Estimates for ideal, clean interfaces

cubic YZn(100)/FeSi-type PdGa(100)
functional: ML-r2SCAN+rVV10
work of separation per unit area: 3.12 J m-2

delafossite PtCoO$_2$(0001)/tetragonal Ta$_5$Si$_3$(101)
functional: ML-r2SCAN+rVV10
work of separation per unit area: 6.45 J m-2

cubic Yb(110)/pyrite-type PdSb$_2$(110)
functional: ML-r2SCAN+rVV10
work of separation per unit area: 2.6 J m-2

cubic RhSi(110)/α-Tl(10$\bar{1}$0)
functional: ML-r2SCAN+rVV10
work of separation per unit area: 1.32 J m-2

TaN(10$\bar{1}$0) (P$\bar{6}$m2)/hexagonal Ti(10$\bar{1}$0)
functional: ML-r2SCAN+rVV10
work of separation per unit area: 4.19 J m-2

cubic LaPd$_3$(100)/TiSi$_2$(001) (Cmcm)
functional: ML-r2SCAN+rVV10
work of separation per unit area: 3.74 J m-2

hexagonal Ti$_2$InN(0001)/tetragonal SrTiN$_2$(001)
functional: ML-r2SCAN+rVV10
remark: this method failed a lab check: work of separation
work of separation per unit area: 0.91 J m-2

monoclinic V$_2$O$_5$(001)/post-perovskite CaPtO$_3$(010)
functional: ML-r2SCAN+rVV10
work of separation per unit area: 1.84 J m-2

CrB-type NiB(110)/hexagonal AlB$_2$(10$\bar{1}$2)
functional: ML-r2SCAN+rVV10
work of separation per unit area: 3.13 J m-2

cubic RhSi(110)/cubic ZnSe(110)
functional: ML-r2SCAN+rVV10
remark: this method failed a lab check: work of separation
work of separation per unit area: 0.79 J m-2

Immm Nb3B4(001) on Pm-3m NbRh3(110)
functional: ML-r2SCAN+rVV10
work of separation per unit area: 5.2 J m-2

Pmn21 Cu2HgSiSe4(010) on P4/nmm SrTiN2(001)
functional: ML-r2SCAN+rVV10
work of separation per unit area: 0.63 J m-2

face-centered cubic Pt(100)/cubic AgCl(100)
functional: ML-r2SCAN+rVV10
remark: this method failed a lab check: work of separation
work of separation per unit area: 1.57 J m-2

ε-Cu$_{15}$Si$_4$(100)/hexagonal Ru(0001)
functional: ML-r2SCAN+rVV10
work of separation per unit area: 3.85 J m-2

bcc Cs(100)/hexagonal Ti$_2$AlC(0001)
functional: ML-r2SCAN+rVV10
work of separation per unit area: 0.55 J m-2

CuAu-type NbIr(101)/orthorhombic BiTaO$_4$(010)
functional: ML-r2SCAN+rVV10
remark: this method failed a lab check: work of separation
work of separation per unit area: 2.05 J m-2

F-43m AlSb(110) on I4/mmm Ca4As2O(001)
functional: ML-r2SCAN+rVV10
work of separation per unit area: 0.62 J m-2

monoclinic Nb$_2$Se(001)/rhombohedral MgAl$_2$Se$_4$(0001)
functional: ML-r2SCAN+rVV10
remark: this method failed a lab check: work of separation
work of separation per unit area: 0.36 J m-2

Mg(0001) on V2O5(001) (shcherbinaite structure)
functional: ML-r2SCAN+rVV10
remark: this method failed a lab check: a work of adhesion's change between two substrates
interface separation energy: 2.73 J m-2

P63/mmc Ti(10-10) on R-3m SrSn2As2(0001)
functional: ML-r2SCAN+rVV10
work of separation per unit area: 2.31 J m-2

Im-3m Mo(100) on P63/m LaBr3(11-20)
functional: ML-r2SCAN+rVV10
remark: this method failed a lab check: work of separation
work of separation per unit area: 0.89 J m-2

I4/m Nb21S8(100) on Pm-3m Ni3Si(100)
functional: ML-r2SCAN+rVV10
work of separation per unit area: 4.2 J m-2

O-ended PtCoO$_2$(0001) with a Ce(001) overlayer
functional: ML-r2SCAN+rVV10
remark: this method has passed no lab check, and failed one on pairs that react
interface separation energy: 5.24 J m-2

Im-3m Ta(110) on Pnma PrScO3(001)
functional: ML-r2SCAN+rVV10
remark: this method failed a lab check: work of separation
work of separation per unit area: 2.45 J m-2